Neural-network predictions for known or invented materials (not calculations).

With ML-DFT (r2SCAN), we obtain for the (103) surface of ZrMoC2 in Pnma a WF of 3.75 eV.